Surrogate-model predictions

ML-predicted r2SCAN+rVV10 predicts that Cmcm LaRh(111) on I41md TaP(001) has an ideal work of separation of 3.28 J m-2.
ML-predicted r2SCAN+rVV10 predicts that a NbTe4(100)/Nb4O5(100) stack has an ideal work of separation of 1.95 J m-2.
ML-predicted r2SCAN+rVV10 predicts that a Re(0001)/Au(100) stack has an ideal work of separation of 3.3 J m-2.
ML-predicted r2SCAN+rVV10 gives a BeS(110)/SnO2(101) stack an ideal work of separation of 2.03 J m-2.
ML-predicted r2SCAN+rVV10 gives Cr(110) on MoC(10−10) (tungsten carbide structure) (remark: this method has passed no lab check, and failed one on pairs that react) an ideal work of separation of 5.3 J m-2.
ML-predicted r2SCAN+rVV10 predicts that a Nb5Se4(100)/ThN(100) stack has an ideal work of separation of 0.82 J m-2.
ML-predicted r2SCAN+rVV10 predicts that a Ti3AlC2(0001)/YSF(0001) stack (remark: this method failed a lab check: work of separation) has an ideal work of separation of 1.52 J m-2.
ML-predicted r2SCAN+rVV10 gives an YRh2(110)/ZrSi2(010) stack an ideal work of separation of 4.55 J m-2.
ML-predicted r2SCAN+rVV10 predicts that Pa-3 FeS2(100) on Pnma CaTiO3(010) has an ideal work of separation of 0.88 J m-2.
ML-predicted r2SCAN+rVV10 predicts that Sb(0001) on a BaO(110) substrate (remark: this method failed a lab check: a work of adhesion's change between two substrates) has an ideal work of separation of 0.7 J m-2.
ML-predicted r2SCAN+rVV10 gives a Sb2Te3(0001)/MgO2H2(0001) stack an ideal work of separation of 0.22 J m-2.
ML-predicted r2SCAN+rVV10 gives Pm-3m CsPbF3(100) on C2/c GdNbO4(110) an ideal work of separation of 1 J m-2.